## CsSr4YAs4 [C2/m, monoclinic]
ML-DFT-HSE06 results
electronic permittivity: 6.2

## MgTaTl3SO6 [R-3, rhombohedral]
ML-DFT-r2SCAN results
electronic permittivity by r2SCAN: 5.9